# Learned estimates of DFT results

[ML-r²SCAN and HSE06] Na6O(PO4)Cl in F-43m: electronic permittivity = 2.3
[ML-r²SCAN+rVV10] BiGeSe4 (10-11) in P3: surface energy = 0.3 J/m²
[ML-GGA-PBEsol] Li9Nd2Pu6Pa3S20 in Cmmm, (130) surface: surface energy = 0.7 J/m²
[ML-r²SCAN with hybrid band edges] a-CaO/SiGe interface (remark: a learned potential made the glass; this method failed a lab check): electron barrier = 1.4 eV
[ML-r²SCAN] amorphous Ca71Zr16Cu13 alloy (remark: a learned potential made the glass): formation energy = 0.1 eV/atom
[ML-r²SCAN] Na2YOsO6 in P21/c: shear modulus = 61 GPa
[ML-r²SCAN] intermetallic Y2PtSn in P21/m: mean linear thermal expansion at 300 K = 10 ppm/K
[an ML model of a dielectric-dependent hybrid+SOC] β-In0.5Ga1.5O3/β-Al0.25Ga1.75O3 on β-Al0.5Ga1.5O3(001) (remark: this method failed a lab check): electron barrier from the first layer into the second = 0.6 eV
[ML-r²SCAN] O4PtSi in P-3, neutral Si vacancy (VSi), Si-rich limit: defect formation energy = 12.4 eV
[ML-r²SCAN] NaCoNb4O12 in R3: estimated band gap = 1.7 eV
[ML-r²SCAN+rVV10 with HSE06 band edges] NaCl(110)–NiAl(110) interface: electron barrier = 3.0 eV
[ML-r²SCAN, quasi-harmonic to first order] Zn6Cu16Si7 in Fm-3m: mean linear thermal expansion at 300 K by r2SCAN = 17 10⁻⁶/K
[ML-r²SCAN with HSE06's shift] amorphous Zr62Te38 oxide (remark: a learned potential made the glass; this method failed a lab check): estimated Tauc gap = 4.0 eV
[ML-r²SCAN] CsHHgN6 in P-1: hole mass = 3 m_e
[ML-RPBE] iron gold silicide (FeAu3Si4) in P21/m, (012) face: adsorption energy of H by RPBE = -0.4 eV
[ML-RPBE] intermetallic PdMn2 (211) in Fm-3m: adsorption energy of HCOO by RPBE = -1.8 eV
[ML-r²SCAN+rVV10] Hf-terminated SrHfO3(101)–Tl(0001) interface (remark: this method failed a lab check): work of separation = 0.7 J/m²
[ML-r²SCAN] osmium in tungsten at 600 K: free energy of segregation to grain boundaries = -1.2 eV
[ML-r²SCAN with HSE06's shift] a-Hf0.57Al0.43O1.233N0.368 (remark: a learned potential made the glass; this method failed a lab check): estimated Tauc gap = 4.1 eV
[ML-r²SCAN+rVV10] Au2SiS3 in Cmc21 (remark: without LO-TO splitting): top optical phonon = 567 cm⁻¹
[ML-r²SCAN on a learned potential's paths] Mg2N9Sb3Zn4 in R3m, V_N migration, ion charge: -3, path: the easiest: migration barrier = 1.5 eV
[ML-HSE] BAs in P63mc, Si on B's site (remark: further charges may be stable): transition level above valence band (+1/0) = 1.6 eV
[ML-r²SCAN+rVV10] a-(TiO2)0.87(Al2O3)0.13 (remark: a learned potential made the glass): Young's modulus = 133 GPa
[ML-r²SCAN+rVV10] monolayer MoSSe (Se side down) on MoSi2(110): unrelaxed work of separation = 0.8 J/m²